Surrogate-model predictions

Fm-3m LaH2(111) on Fm-3m NaCl(110) was studied in estimated r2SCAN+rVV10 (remark: this method failed a lab check: work of separation), where its work of separation equals 0.44 J/m².
cubic LaH₂ (111) on cubic Laves phase NdMg₂ (111) was studied in estimated r2SCAN+rVV10, where its work of separation equals 1.29 J/m².
Within estimated r2SCAN+rVV10, P4/mmm FePt(100) on Fm-3m CeO2(110) (remark: this method failed a lab check: work of separation) is found to have a work of separation of 2.8 J/m².
hexagonal Cr₂AlC (0001) on β-TeO₃ (0001) was studied in estimated r2SCAN+rVV10 (remark: this method failed a lab check: work of separation), where its work of separation equals 6.62 J/m².
Within estimated r2SCAN+rVV10, I-4 Cu2ZnSnSe4(001) on Pm-3m UO3(100) is found to have a work of separation of 0.8 J/m².
Fm-3m ThGe(100) on Im-3 IrAs3(100) was studied in estimated r2SCAN+rVV10 (remark: this method failed a lab check: work of separation), where its work of separation equals 1.93 J/m².
orthorhombic BaPd (010) on cubic CdF₂ (110) was studied in estimated r2SCAN+rVV10 (remark: this method failed a lab check: work of separation), where its work of separation equals 1.51 J/m².
Within estimated r2SCAN+rVV10, cubic TiC (100) on cubic V₃Ge (110) is found to have a work of separation of 4.05 J/m².
Within estimated r2SCAN+rVV10, tetragonal Nb₅Te₄ (100) on monoclinic Cu₂SiS₃ (010) (remark: this method failed a lab check: work of separation) is found to have a work of separation of 0.59 J/m².
tetragonal Zr₂Ni (101) on tetragonal WSi₂ (001) was studied in estimated r2SCAN+rVV10, where its work of separation equals 4.39 J/m².
Within estimated r2SCAN+rVV10, Pm-3m SmRh(110) on Pnma Sr3GeO(100) (remark: this method failed a lab check: work of separation) is found to have a work of separation of 1.15 J/m².
inverse perovskite K₃AuO (110) on orthorhombic RuP₂ (010) was studied in estimated r2SCAN+rVV10, where its work of separation equals 0.59 J/m².